Neural-network predictions for materials that may not exist (not simulated directly)

* SbTiCu6 (space group No. 123): ML-DFT-r2SCAN cohesive energy 3.85 eV/atom
* CuMn2Cl5 (space group No. 127): ML-r2SCAN+rVV10 cohesive energy 3.53 eV/atom
* RhSn4Pu3O9 (space group No. 20): ML-DFT-r2SCAN cohesive energy 5.38 eV/atom
* In2TeSe5 (space group I-42d): ML-r2SCAN+rVV10 cohesive energy 3.02 eV/atom
* Ga4Ni2YCa (space group No. 38): ML-DFT-r2SCAN cohesive energy 3.93 eV/atom
* Nb2PSi2 (space group No. 12): ML-DFT-r2SCAN cohesive energy 5.74 eV/atom
* Pt2Sr (space group No. 33): ML-DFT-r2SCAN cohesive energy 5.26 eV/atom
* PtBi2O4 (space group No. 130): ML-DFT-r2SCAN cohesive energy 4.08 eV/atom
* La2PoS2 (space group No. 2): ML-r2SCAN+rVV10 cohesive energy 5.61 eV/atom
* AuSr3Co4 (space group No. 51): ML-DFT-r2SCAN cohesive energy 3.49 eV/atom
* CaP5 (space group No. 11): ML-DFT-r2SCAN cohesive energy 3.66 eV/atom
* PbPd5Se (space group No. 123): ML-DFT-r2SCAN cohesive energy 3.94 eV/atom
* CdNaCsBr4 (space group No. 11): ML-r2SCAN+rVV10 cohesive energy 2.81 eV/atom
* VCu2Cs2Te4 (space group No. 21): ML-r2SCAN+rVV10 cohesive energy 3.45 eV/atom
* ZnNi2N (space group No. 160): ML-DFT-r2SCAN cohesive energy 3.92 eV/atom
* HgGe2Cl6 (space group No. 43): ML-r2SCAN+rVV10 cohesive energy 2.73 eV/atom
* V2ScSi20 (space group No. 227): ML-DFT-r2SCAN cohesive energy 4.68 eV/atom
* PaScSr2S6 (space group No. 3): ML-DFT-r2SCAN cohesive energy 5.36 eV/atom
* Ga5NiZr (space group No. 123): ML-DFT-r2SCAN cohesive energy 3.90 eV/atom
* Pd5Ni5In8Y4 (space group No. 12): ML-DFT-r2SCAN cohesive energy 4.14 eV/atom
* Zr4Sc2Zn48Ni3 (space group R3m): ML-DFT-r2SCAN cohesive energy 2.24 eV/atom
* ScHf6BaBP8 (space group No. 139): ML-r2SCAN+rVV10 cohesive energy 6.06 eV/atom
* PdDy3O6 (space group No. 148): ML-DFT-r2SCAN cohesive energy 6.44 eV/atom
* Nb4Mn4Fe9Ru3Ge4 (space group R3): ML-r2SCAN+rVV10 cohesive energy 5.20 eV/atom
* Sn5Ni6Zn (space group Immm): ML-DFT-r2SCAN cohesive energy 3.92 eV/atom
* C16H10AgClBr2O4 (space group No. 7): ML-r2SCAN+rVV10 cohesive energy 5.03 eV/atom
* NbCo6 (space group R-3c): ML-DFT-r2SCAN cohesive energy 4.93 eV/atom
* Si2Ge2As4Os (space group P-3m1): ML-DFT-r2SCAN cohesive energy 4.15 eV/atom
* MoFe2Cu (space group P-3m1): ML-DFT-r2SCAN cohesive energy 4.53 eV/atom
* Al4BeCaPo8 (space group No. 1): ML-r2SCAN+rVV10 cohesive energy 3.21 eV/atom
* Pd4Cs4Se (space group No. 87): ML-DFT-r2SCAN cohesive energy 2.74 eV/atom
* Rh4RuNi5 (space group No. 12): ML-DFT-r2SCAN cohesive energy 5.06 eV/atom